Estimates, from a fitted model

Columns: ML-estimated melting temperature [K]; ML-estimated total thermal conductivity [W/(m K)]; ML-estimated volume per atom [Å³]; ML-estimated bulk modulus [GPa]
yttrium vanadium sulfide (YVS4) | 1393 2.62 22.0 58
Sn0.4Si0.6S2 | 1078 2.44 24.0 21.7
gold triiodide | 504 0.71 37.5 13.0
As0.15P0.85 (Cmce) | 922 15.9 19.74 29.1
ScGaO3 | 2205 11.5 10.99 197
Cl5 Lu2 O11 Rb3 | 760 1.28 18.61 26.9
Sb1 Se1 | 886 1.03 27.4 39.8
Cl3 F10 N1 O4 | 206 0.89 14.53 10.2